1. Zn0.4375Mg0.5625S0.875Se0.125/In0.9375Al0.0625As0.5P0.5 heterojunction, strained to GaAs (110): ML-HSE06 with spin–orbit coupling (remark: this method failed a lab check) electron barrier from the first layer into the second -0.6 eV
2. CrSn(BO3)2 (P-1, triclinic): ML-r2SCAN+U electron effective mass 1.0 electron masses
3. β-(AlxGa1−x)2O3 (x = 0.125)/β-Al0.75In0.5Ga0.75O3 heterojunction, strained to β-AlIn0.5Ga0.5O3 (001): an ML model of a dielectric-dependent hybrid with spin–orbit coupling (remark: this method failed a lab check) electron barrier from the first layer into the second -0.1 eV
4. NbN(100)–ML PdSe2 interface: ML-r2SCAN+rVV10 with HSE06 band edges (remark: this method failed a lab check) electron barrier 0.9 eV